Rough figures, taken from calculations and perturbed at random

formula & case & functional & remark & transition level above valence band (-3/-4) [eV] \\
\hline
monoclinic HfO2 & Si_Hf-Ti_Hf complex & approximate HSE06 & some electrons of Si_Hf–Ti_Hf(-3) may be the host's own; Si_Hf–Ti_Hf(-4) may not be converged & 5.79 \\